Ag3AuBi2(SO4)6 in P-1 / ML-r2SCAN, quasi-harmonic to first order / average linear CTE at 300 K (r2SCAN): 16.8 ppm/K